| formula | space group | theory | ε(0) |
|---|---|---|---|
| AuIn2GaO5 | C2/m | ML-r2SCANh | 9.7 |
| Tc2ZnSnGeSi | P4mm, #99 | ML-HSEsol | 47.0 |
| CsSrPSe4 | P2_1/m, #11 | ML-r2SCAN and r2SCAN+rVV10 | 8.4 |
| LaMg2Cr3S8 | P1, #1 | ML-r2SCAN and HSE06 | 12.4 |
| K2Li4Y2ThO8 | C2, #5 | ML-r²SCAN | 13.8 |
| Sm3HfAs2F7 | R3m | ML-r²SCAN | 27.8 |
| Ba3Ra2Zr7O19 | P-1, #2 | ML-PBE0 | 30.0 |
| ZrSnW2N6 | P2_1/c, #14 | ML-r²SCAN | 42.2 |
| MgBaHg2Se4 | I-42m, #121 | ML-r2SCAN and r2SCAN+rVV10 | 18.6 |
| SnO3 | C2/m, #12 | ML-r2SCAN+rVV10 and HSE06 | 6.44 |
| Al4Cr2O9 | P-3c1, #165 | ML-r2SCAN+U and HSE06 | 10.3 |
| K7MgAl7Ge7O29 | Pna2_1, #33 | ML-r²SCAN | 6.7 |
| GdTaO4 | P6_3/mmc, #194 | ML-r²SCAN | 18.6 |
| VI2Br | C2/c, #15 | ML-r2SCANh | 7.6 |
| AgAlTe2 | Cc, #9 | ML-r²SCAN | 9.8 |
| YAl3(BiO3)4 | R32 | ML-r2SCAN, with HSE06's ε∞ | 43.0 |
| BaHf(PO4)2 | C2/m, #12 | ML-r²SCAN | 12.1 |
| HoSc3Ta3Zn3N3O9 | C2 | ML-r2SCAN and PBEsol+U | 22.4 |
| ScAl2F9 | P321 | ML-r²SCAN | 5.44 |
| CaHg2Sb2 | I4_1/amd, #141 | ML-r2SCAN and r2SCAN+rVV10 | 29.9 |
| K2RbZnCoCu3O6 | P-1, #2 | ML-r2SCAN+U and HSE06 | 7.1 |
| Sb2Te2S | R-3m | ML-HSE06+D3 | 123 |
| Ca2Cl3F | P4/nmm | ML-r²SCAN | 9.7 |
| NaPa3O8 | R-3m | ML-r2SCAN and HSE06 | 22.4 |